Within ML-hybrid DFT (HSE06), hexagonal As2IrY6 (P-62m, No. 189) is found to have a predicted VBM–CBM gap of 0.0 eV.
a-SiO2/(Pb,Sc)O_x/a-HfO2 (Pb:Sc = 75:25 in the interlayer) was studied in ML-DFT (r2SCAN) (remark: a learned potential made the glass; this method failed a lab check; the HfO2 is largely crystalline), where its threshold voltage shift ΔV_th equals -0.76 V.
Within ML-r2SCAN+rVV10 with HSE06 band edges, 1L-MoSSe (Se side down) contacted by ZrSiSe (remark: this method failed a lab check) is found to have an electron barrier height of 1.3 eV.
Within ML-HSE06+D3, tetragonal N2O7Ti (I-4m2, No. 119) is found to have a predicted VBM–CBM gap of 3.8 eV.
an AlB2-type ThNi2(10-10)/orthorhombic CaZrO3(010) stack, coincidence cell 2 was studied in ML-r2SCAN+rVV10 with HSE06 band edges (remark: this method failed a lab check), where its electron barrier height equals 1.8 eV.
Within an ML model of the study of a defect (r2SCAN+rVV10, against HSE06's band edges), H_{i} in orthorhombic tetraarsenic triselenide (Pnma, No. 62) (remark: further charges may be stable) is found to have an E_f(defect) at E_F = (E_V + E_C)/2 for the most favorable chemical potentials of 1.5 eV.
Within ML-r2SCAN+rVV10, triclinic CoH16N6O2S2Si12 (P-1, No. 2) is found to have a B_0 of 19 GPa.
the trigonal SrZn2P2(0001)/rhombohedral NaTmS2(0001) interface was studied in ML-r2SCAN+rVV10 (remark: this method failed a lab check), where its work of separation W_sep equals 0.5 J m⁻².
Within an ML model of a learned potential, glassy Ge0.6Sc0.4OxNy (N/(N+O) = 0.34) is found to have a specific mass of 4.0 g cm⁻³.
Within ML-DFT (r2SCAN), non-crystalline B18Fe59Nb23 (remark: a learned potential made the glass) is found to have a gravimetric density of 7.7 g cm⁻³.
trigonal AlAsSeSi (P3m1, No. 156) was studied in ML-r2SCAN+rVV10, where its effective hole mass equals 0.4 m_e.
Br_{i} in monoclinic diindium pentatelluride (Cc, No. 9) was studied in an ML model of the study of a defect (r2SCAN+rVV10, against HSE06's band edges) (remark: further charges may be stable), where its E_f(defect) at E_F = (E_V + E_C)/2 for the most favorable chemical potentials equals 1.4 eV.